All results below come from a machine-learned surrogate that estimates what the named method would give; none is a calculation or measurement. Some random noise has been added.

Next is an overlayer of Ag(001) on tetragonal zirconia-type ZrO2(101) with 1.0e15 atoms/cm² of C at the buried interface (remark: not checked against measurements), where ML-predicted r2SCAN puts the film-substrate work of separation (including relaxation, with the impurity remaining on the surface where it is more stable) at 0.54 J/m2.
The ML-predicted r2SCAN result for the solute segregation energy (energy with the dopant at its preferred interface site less that with it in the semiconductor) of As substituting for Si at the interface of Si(111) with an overlayer of Sc5Si3 (remark: an idealized interface) is -1.7 eV.
Entry for a single Ni interstitial located at the Si(111)/WP2 boundary (remark: an idealized interface): ML-predicted r2SCAN segregation energy (dopant energy at the best interface site minus that inside the semiconductor) = about -1.5 eV.
For the pair stabilization energy (energy saved by combining two neutral defects into a neutral complex) for the nearest-neighbour pair of Pd at an interstitial site and one Mg atom in place of a host Sn atom in litharge-type SnO, the ML-predicted HSE06 value is 0.41 eV.
Q: What is the ML-predicted r2SCAN bulk-to-interface segregation energy for Co at an interstitial site at the boundary between Si(001) and a film of NiAs2 (remark: an idealized interface)? A: -1.04 eV.
